Rough figures, taken from calculations and perturbed at random.

Question: For the P-doped a-Co0.50Si0.50/Si contact (sample 2, dopant on Si site 1 in plane 4, with 4 Si neighbors), what is the segregation energy with respect to a bulk site in approximate r2SCAN (VASP, relaxed)? Answer: -0.9 eV.
Result for a Σ19(331) grain boundary in Rh with N in hole 1, approximate r2SCAN (Ansatz, on a learned potential's structure, coarse mesh) level, E_seg per defect: about -0.82 eV.
Approximate r2SCAN+rVV10 with HSE06 band edges puts the hole barrier from MgO into SnS for a film of MgO(100) on SnS(100) at about -2.31 eV.
The approximate DFT-r2SCAN segregation energy relative to bulk germanium for the Ge/Si(111) heterostructure with an interfacial Ge or Si atom replaced by Sn (0.65×10¹⁴ cm⁻²) is about -0.15 eV.
The approximate DFT-r2SCAN functional places the energy at the P site in bulk In0.5Al0.5P relative to the main interface site for In0.5Al0.5P on (001) In0.5Ga0.5P with Bi substitution for P at the interface (1.55×10¹⁴ cm⁻²) at 0.2 eV.
In this work, the (+1/0) defect level above the top of the valence band for a substitutional C impurity at the N site (C_N) in w-AlN at the approximate DFT-HSE06 level is about 1.1 eV.
For a system consisting of a film of Ag3AsS4(110) on K2PtCl6(100), the approximate r2SCAN+rVV10 with HSE06 band edges electron barrier from K2PtCl6 into Ag3AsS4 is about -0.60 eV.
Note that the approximate r2SCAN+rVV10 with HSE06 band edges hole injection barrier for a film of SiTe2(0001) on Ga2Te5(101) (remark: this method failed a lab check: a barrier's change between two metals on one substrate) is about 0.81 eV.
The (+1/0) defect level above the top of the valence band that approximate DFT-HSE06 assigns to a Fe–In defect pair (Fe_Ga–In_Ga) in β-Ga2O3 (C2/m, monoclinic) is 0.41 eV.
The (−2/−4) defect level above the top of the valence band obtained with approximate DFT-r2SCAN for a Ge–Zn defect pair (Ge_Al–Zn_Al) in α-Al2O3 (R-3c, rhombohedral) (remark: some electrons of Ge_Al–Zn_Al(-4) may be the host's own; Ge_Al–Zn_Al(-4) may not be converged) is 7.40 eV.
For Cd incorporated on Al or Ga sites at the Al0.5Ga0.5As/GaAs(001) heterojunction interface (1.56×10¹⁴ cm⁻²), the approximate DFT-r2SCAN total energy with the impurity replacing Ga in the first atomic layer of Al0.5Ga0.5As minus that with it at the main interface site is 0.03 eV.
For In0.75Al0.25As/GaAs0.6875Sb0.3125 on InP(001), the hole barrier from In0.75Al0.25As into GaAs0.6875Sb0.3125 at the approximate HSE06 + spin-orbit coupling level of theory is -0.35 eV.
If approximate DFT-HSE06 is used for a Be–F defect pair (Be_Si–F_C) in 4H-SiC (P63mc, hexagonal), the resulting binding energy (neutral defects, energy released on pairing) is about 5.9 eV.
When the interface between largely disordered Pb3Nb and amorphous Al2O3, with 2 O/nm² at the interface (remark: a learned potential made the glass; doubtful) is treated with approximate r2SCAN with HSE06 band edges, the hole injection barrier is about 3.9 eV.
The approximate DFT-HSE06 functional places the binding energy (neutral defects, energy released on pairing) for a Ge–Y defect pair (Ge_La–Y_La) in A-type La2O3 at -0.29 eV.
